Machine-learning estimates, not calculations

We ran estimated r²SCAN+rVV10 on I4/mmm In(101) on R-3c GaF3(0001) (remark: this method failed a lab check: work of separation) and found that its ideal work of separation is 1.11 J m-2.
When Fm-3m Pb(111) on P63/mmc MoSe2(0001) is calculated with estimated r²SCAN+rVV10 (remark: this method failed a lab check: work of separation), the ideal work of separation is 0.47 J m-2.
We ran estimated r²SCAN+rVV10 on C2/m Pt3Si(110) on P6422 TaSi2(10-11) and found that its ideal work of separation is 3.73 J m-2.
When Y3TaO7(100) on a K2S(110) substrate is calculated with estimated r²SCAN+rVV10, the ideal work of separation is 1.12 J m-2.
We ran estimated r²SCAN+rVV10 on Ru(10-10) on an YMg(100) substrate and found that its ideal work of separation is 3.83 J m-2.
When Fm-3m InTe(111) on I4/mmm TiAl3(112) is calculated with estimated r²SCAN+rVV10, the ideal work of separation is 1.27 J m-2.
We ran estimated r²SCAN+rVV10 on Pm-3m RuAl(110) on Pnma SrY2O4(001) (remark: this method failed a lab check: work of separation) and found that its ideal work of separation is 1.44 J m-2.
When AlB2-type YSi2(11-20) on a PtAl(111) substrate is calculated with estimated r²SCAN+rVV10, the ideal work of separation is 3.06 J m-2.
We ran estimated r²SCAN+rVV10 on Pnnm Ti2Se(100) on P63/mmc CaIn2P2(0001) (remark: this method failed a lab check: work of separation) and found that its ideal work of separation is 2.02 J m-2.
When Nb3Sn(111) on an AlP(111)A substrate is calculated with estimated r²SCAN+rVV10 (remark: this method failed a lab check: work of separation), the ideal work of separation is 3.11 J m-2.
We ran estimated r²SCAN+rVV10 on Ag2ZnSnS4(001) on a Cs2HgO2(001) substrate and found that its ideal work of separation is 0.48 J m-2.
We ran estimated r²SCAN+rVV10 on Au(111) on HfGeO4(112) (scheelite type) (remark: this method failed a lab check: a work of adhesion's change between two substrates) and found that its ideal work of separation is 0.88 J m-2.
When Fm-3m YH2(111) on Pm-3n Nb3Ge(111) is calculated with estimated r²SCAN+rVV10, the ideal work of separation is 2.33 J m-2.
When Immm V3B4(110) on P63/mmc Zn(10-10) is calculated with estimated r²SCAN+rVV10, the ideal work of separation is 2.55 J m-2.
We ran estimated r²SCAN+rVV10 on Pt2Si(100) on a Mg3NF3(100) substrate (remark: this method failed a lab check: work of separation) and found that its ideal work of separation is 1.31 J m-2.
When Ce(001) on B-ended NbB2(0001) (aluminium diboride structure) is calculated with estimated r²SCAN+rVV10 (remark: this method has passed no lab check, and failed one on pairs that react), the ideal work of separation is 4.51 J m-2.
We ran estimated r²SCAN+rVV10 on P63/mmc Ti3Al(10-10) on C2/c SrAl4O7(100) (remark: this method failed a lab check: work of separation) and found that its ideal work of separation is 2.09 J m-2.
When W5Si3(101) on a ZrRh3(111) substrate is calculated with estimated r²SCAN+rVV10, the ideal work of separation is 4.98 J m-2.
When CuS2(100) on a WSi2(001) substrate is calculated with estimated r²SCAN+rVV10, the ideal work of separation is 1.74 J m-2.
When Cmme Pb2OClF(010) on I-4 Cu2ZnGeTe4(001) is calculated with estimated r²SCAN+rVV10, the ideal work of separation is 0.38 J m-2.
We ran estimated r²SCAN+rVV10 on LaP(100) on a ZnAl2Te4(100) substrate and found that its ideal work of separation is 0.43 J m-2.
We ran estimated r²SCAN+rVV10 on Cmcm BaPd(010) on P21/m Ta2Se3(10-1) and found that its ideal work of separation is 0.97 J m-2.
We ran estimated r²SCAN+rVV10 on Rb2O(111) on a GaAs(110) substrate and found that its ideal work of separation is 0.35 J m-2.
We ran estimated r²SCAN+rVV10 on CuSe2(010) on a PtS(110) substrate (remark: this method failed a lab check: work of separation) and found that its ideal work of separation is 1.16 J m-2.